V3Zr/amorphous SiO2 by ML-r²SCAN (remark: a learned potential made the glass; this method failed a lab check) => effective metal work function 3.67 eV
(SiO2)0.56(ZrO2)0.28(SnO2)0.16 glass by ML-r²SCAN (remark: a learned potential made the glass) => total dielectric constant (electronic + ionic) 8.3
InAs1−xPx (x = 0.75)/CdS heterojunction, (001) orientation, at the in-plane lattice constant of InP by ML-HSE06 + spin-orbit coupling (remark: this method failed a lab check) => valence band offset of InAs0.25P0.75 with respect to CdS 1.06 eV
AuHf/amorphous ZrO2 by ML-r²SCAN (remark: a learned potential made the glass; this method failed a lab check) => effective metal work function 3.73 eV
C12H5N5O2S6 (P-1) by ML-r2SCAN+rVV10 => predicted E_gap 0.69 eV
CaZnGa4 (001) (Cmcm) by ML-r²SCAN => γ_surf 0.75 J m⁻²
LaRhBr6 (P-1) by ML-HSE06 => predicted E_gap 2.57 eV
MgSe1−xTex (x = 0.75)/In0.0625Ga0.9375As0.125Sb0.875 heterojunction, (110) orientation, at the in-plane lattice constant of GaSb by ML-HSE06 + spin-orbit coupling (remark: this method failed a lab check) => conduction band offset of In0.0625Ga0.9375As0.125Sb0.875 with respect to MgSe0.25Te0.75 -0.88 eV